These calculated values have been blurred a little, so none is exact

crystal  space group  case  method  result
4H-SiC  -  substitutional P on the C site as a nearest neighbour of N at a site normally held by C  approximate HSE06  neutral complex dissociation energy 0.31 eV
polar orthorhombic HfO2  Pca21  1NN complex of the Y-on-Hf substitution with the H_i defect  approximate HSE06  binding energy of the pair in charge state +1 -0.04 eV